Output of a DFT surrogate for real and hypothetical materials (not calculations):

[ML-r²SCAN shifted to the HSE06 gap] monoclinic Ba11SnO12 in Cm, #8: onset of direct absorption at 10 per μm = 3.43 eV
[ML-r²SCAN+rVV10 shifted to the HSE06 gap] C2H3N3O4SeZn in P-1: onset of direct absorption at 10 per μm = 6.21 eV